{"formula": "Ca3Sb4Y2", "sg": "No. 146", "xc": "ML-r2SCAN meta-GGA", "bulk modulus K [GPa]": 45.6}
{"formula": "Br2Cl6Ir3Th2", "sg": "No. 164", "xc": "ML-r²SCAN+D3", "bulk modulus K [GPa]": 15.6}
{"formula": "InMnS4Zn", "sg": "No. 74", "xc": "ML-r2SCAN meta-GGA", "bulk modulus K [GPa]": 79}
{"formula": "Be3Te4Zn", "sg": "No. 160", "xc": "ML-r²SCAN+rVV10", "bulk modulus K [GPa]": 59}
{"formula": "Cs5Se6V2", "sg": "No. 12", "xc": "ML-r2SCAN meta-GGA", "bulk modulus K [GPa]": 14.4}
{"formula": "Cs2Na2Nb2Sn5O2F22", "sg": "C2", "xc": "ML-r2SCAN meta-GGA", "bulk modulus K [GPa]": 18.3}
{"formula": "Cu2NiZn3Zr3", "sg": "No. 189", "xc": "ML-r2SCAN meta-GGA", "bulk modulus K [GPa]": 133}
{"formula": "InRh3Sn", "sg": "No. 166", "xc": "ML-r2SCAN meta-GGA", "bulk modulus K [GPa]": 157}
{"formula": "Ti4Sb5", "sg": "I4/mmm", "xc": "ML-r2SCAN meta-GGA", "bulk modulus K [GPa]": 83}
{"formula": "Sr4PbO6", "sg": "R-3c", "xc": "ML-r2SCAN meta-GGA", "bulk modulus K [GPa]": 90}
{"formula": "AgCaCo3Cu4Ni3", "sg": "No. 129", "xc": "ML-r2SCAN meta-GGA", "bulk modulus K [GPa]": 129}
{"formula": "Au6Mg2Pd", "sg": "No. 164", "xc": "ML-r2SCAN meta-GGA", "bulk modulus K [GPa]": 124}
{"formula": "LaN2Ta", "sg": "No. 62", "xc": "ML-r2SCAN meta-GGA", "bulk modulus K [GPa]": 204}
{"formula": "GePtZr2", "sg": "No. 14", "xc": "ML-r2SCAN meta-GGA", "bulk modulus K [GPa]": 149}
{"formula": "Ag3La5MgY2", "sg": "No. 174", "xc": "ML-r2SCAN meta-GGA", "bulk modulus K [GPa]": 41.3}
{"formula": "Ca3Ir4In4", "sg": "I-43m", "xc": "ML-r2SCAN meta-GGA", "bulk modulus K [GPa]": 98}
{"formula": "AgLaO6Ti2", "sg": "No. 155", "xc": "ML-r2SCAN meta-GGA", "bulk modulus K [GPa]": 181}
{"formula": "As2BaGe6In2", "sg": "No. 1", "xc": "ML-DFT (PBEsol)", "bulk modulus K [GPa]": 51.0}
{"formula": "B4NbP5", "sg": "No. 166", "xc": "ML-r2SCAN meta-GGA", "bulk modulus K [GPa]": 160}
{"formula": "Au2Hg3La", "sg": "No. 191", "xc": "ML-r2SCAN meta-GGA", "bulk modulus K [GPa]": 80}
{"formula": "Sc2TaW5Re", "sg": "I4mm", "xc": "ML-r2SCAN meta-GGA", "bulk modulus K [GPa]": 205}
{"formula": "Ca3O12PbTi4", "sg": "No. 6", "xc": "ML-r2SCAN meta-GGA", "bulk modulus K [GPa]": 165}
{"formula": "SrZr2Al10Ni5Pd2", "sg": "P4/mmm", "xc": "ML-r2SCAN meta-GGA", "bulk modulus K [GPa]": 115}
{"formula": "Ta2Fe4InGe", "sg": "I41/amd", "xc": "ML-r2SCAN meta-GGA", "bulk modulus K [GPa]": 168}